# Neural-network predictions (not calculations)

Formula  Symmetry  System  Method  Remark  Result
Au2 Ti1 (100) surface  P4/mmm, No. 123  -  ML-r2SCAN meta-GGA  -  surface energy γ 1.72 J/m^2
Hf1 O7 Sb2 (10-1) surface  C2/c, No. 15  from the bulk band edges  ML-r2SCAN meta-GGA  -  valence band maximum below the vacuum level 7.82 eV
Bi3 Te6 Y1 (011) surface  P2_1/m, No. 11  -  ML-r2SCAN+rVV10  -  surface energy γ 0.35 J/m^2
Ir (001)/LaAlO3 (10−14) (rhombohedral perovskite type) interface  -  -  ML-r2SCAN+rVV10 with HSE06 band edges  -  Schottky barrier to the conduction band 2.16 eV
CaGe2O3  Pnma  -  ML-r2SCAN+rVV10  -  hole mass 1.29 m₀
Bi (01-12) contact to 1L-h-BN  -  -  ML-r2SCAN+rVV10  -  unrelaxed separation energy per unit area 0.27 J/m^2
a-As18Sb11Se71  -  -  ML-r2SCAN+D3  a learned potential made the glass  ΔE_form -0.02 eV per atom
Hg0.5Mg0.5Se0.125Te0.875/Zn0.375Hg0.625Te heterojunction on a (110) InSb substrate  -  -  ML-HSE06+SOC  this method failed a lab check  valence band offset ΔEv (positive if lower in Hg0.625Zn0.375Te) -0.45 eV